Surrogate-model predictions

According to estimated r²SCAN+rVV10, the LaN (100)/SrS (100) interface has a W_sep of 0.5 J/m^2.
According to estimated r²SCAN+rVV10, Pm-3m TmMg(100) on Fm-3m Cu(111) has a W_sep of 2.93 J/m^2.